All values below are estimates from a machine-learned model of what the named method would give, not calculations or measurements. Some random noise has been added.

Turning to an interstitial Na atom and a substitutional Sn atom in adjacent positions in the Si (Fd-3m) lattice, the ML-HSE06 neutral-pair binding energy amounts to 0.5 eV.
In ML-HSE06, the association energy (energy released on pairing, with all species neutral) associated with a pair of adjacent defects in WSe2 (P63/mmc) comprising an interstitial C atom and a single Sn atom replacing W is 1.1 eV.
In ML-r2SCAN, the relaxed work of separation (impurity left on the energetically preferred surface) associated with Pt(111) on AlF3(01-12) (rhombohedral trifluoride structure) with 12.5 atoms of Ti per square nanometre trapped beneath the film (remark: not checked against measurements) is 0.6 J/m2.
The ML-HSE06 pair binding energy for interstitial vanadium in the first coordination shell of Mg occupying one Ge site in SiGe, ordered as zinc blende (the real alloy is random) (remark: all defects neutral) is about 2.0 eV.
The ML-r2SCAN value of the best-site segregation energy (interface minus semiconductor interior) for the LaC2/Si(001) heterointerface hosting an interstitial N atom (remark: an idealized interface) is -3.93 eV.
Property: complex binding energy (sum of the two neutral formation energies minus that of the neutral pair); system: InGaAs2 (P-4m2) containing F at a site normally held by As and Li on the In sublattice as nearest neighbours; ML-HSE06 value: 1.97 eV.
The ML-HSE06 data give the neutral binding energy (referenced to the two isolated neutral defects, positive if pairing is favoured) for a pair of adjacent defects in anatase TiO2 comprising F occupying one O site and the Bi-on-O substitution as 1.93 eV.
In the ML-r2SCAN+rVV10 description of Sb(0001) on KCl(001) (rock salt structure) with N at 1.00 monolayer coverage trapped beneath the film (remark: this method failed a lab check: a work of adhesion's change between two substrates), the work of separation after relaxation is about 0.3 J/m².
The ML-r2SCAN prediction for the segregation energy (negative when the best interface site is more stable than a site inside the semiconductor) of an extra N atom between lattice sites at the plane of contact between La5Si3 and Si(001) (remark: an idealized interface) is -2.10 eV.
What does ML-HSE06 give for the pair binding energy (neutral charge states, negative if unbound) of the first-neighbour pair formed by Br occupying one Ge site and substitutional Sc on the Si site in SiGe? 3.0 eV.
The short answer is that the ML-HSE06 binding energy (drop in energy from two distant neutral defects to one neutral pair) for a single N interstitial and the O interstitial in adjacent positions in the MgO lattice is 1.9 eV.
The entry for VN(001) (rock salt structure) coated with Pt(111), with O impurities at 9.8e14 cm⁻² at the boundary (remark: this method has passed no lab check, and failed one on pairs that react) records the ML-r2SCAN+rVV10 relaxed work of adhesion as about 0.6 J/m2.
The table lists the ML-r2SCAN+rVV10 relaxed separation energy per unit area for Nb(110) deposited over B at 0.55 monolayer coverage on TiN(110) (rock salt structure) (remark: this method has passed no lab check, and failed one on pairs that react) as 4.4 J/m2.
